According to ML-r²SCAN, YMn2Fe2Ni (P-3m1) has a plasma frequency of 3.08 eV.
According to ML-r²SCAN, CaCu2AlS4 (I-42m) has a plasma frequency of 1.72 eV.
According to ML-r²SCAN, Ca3Au2Zn (P4/mmm) has a plasma frequency of 5.97 eV.
According to ML-r²SCAN, Tc3BMo3N6 (P-4m2) has a plasma frequency of 4.27 eV.
According to ML-r²SCAN, Au2InSb (Amm2) has a plasma frequency of 7.18 eV.
According to ML-r²SCAN, La3Pd7Sb4 (C2/m) has a plasma frequency of 2.49 eV.
At the ML-r²SCAN level, Co5Pt4 (I4/m) shows a plasma frequency of 5.07 eV.
According to ML-r²SCAN, Ca3Ni2Si4 (C2/m) has a plasma frequency of 3.65 eV.
According to ML-r²SCAN, Si3RhZn2 (P4/mmm) has a plasma frequency of 5.62 eV.
At the ML-r²SCAN level, Mn4Ga10CuAg (P-3m1) shows a plasma frequency of 3.75 eV.
According to ML-r²SCAN, Ca2Ir4Si3Sn (P-4m2) has a plasma frequency of 4.00 eV.
At the ML-r²SCAN level, YCaPt2Ge2 (P-3m1) shows a plasma frequency of 5.28 eV.
According to ML-r²SCAN, from the Fermi surface, Mn8Ge (I4/mmm) has a mean plasma frequency of 3.27 eV.
At the ML-r²SCAN+rVV10 level, Pr3PtI3 (I4132) shows a plasma frequency of 1.08 eV.
According to ML-r²SCAN, Mn5Th2F2 (R-3) has a plasma frequency of 1.39 eV.
According to ML-r²SCAN, Zr7In14Ni5Sn7Rh3 (P2/m) has a plasma frequency of 2.58 eV.
According to ML-r²SCAN+rVV10, Tl4SnTe2Se (I4/mcm) has a plasma frequency of 0.66 eV.
According to ML-r²SCAN, ThSc6Zn3In3Ru7 (Pmmm) has a plasma frequency of 3.11 eV.
According to ML-r²SCAN, Ca4In5Pd19Pt12 (I-4m2) has a plasma frequency of 2.90 eV.
At the ML-r²SCAN level, Ga7Ge3 (P-3c1) shows a plasma frequency of 7.17 eV.
At the ML-r²SCAN+rVV10 level, Y5AlTe5 (C2/m) shows a plasma frequency of 1.28 eV.
At the ML-r²SCAN level, UFeIn (P-62m) shows a plasma frequency of 2.29 eV.
According to ML-r²SCAN, Sc2Mg6Zn (Ibam) has a plasma frequency of 3.70 eV.
At the ML-r²SCAN level, TiNiAuCu (Pmmm) shows a plasma frequency of 4.25 eV.